Task: estimate the ML-HSE result for KBeYSe3 (Cmcm, no. 63).
Answer: estimated band gap 2.96 eV

Task: estimate the ML-HSE06+SOC result for a SiGe (Ge content 93.75%)/SiGe (Ge content 12.5%) heterostructure (substrate: GaAs(110)) (remark: this method failed a lab check).
Answer: electron barrier from the first layer into the second -0.38 eV